(112̄0) Ca₃Ir₂In₂ surface (No. 166) by ML-r2SCAN -> electron work function 3.24 eV
(101̄0) LaSbSc surface (No. 189) by ML-r2SCAN -> electron work function 3.08 eV